Machine-learning estimates, not calculations

Crystal & System & Method & Binding energy (positive if they attract) (N_O(-1) + Cr_i(+1) → N_O–Cr_i(0)) [eV] \\
\hline
monoclinic hafnium oxide & Cr–N defect pair (Cr$_{i}$–N$_{O}$) & ML-HSE06 hybrid DFT & 0.63 \\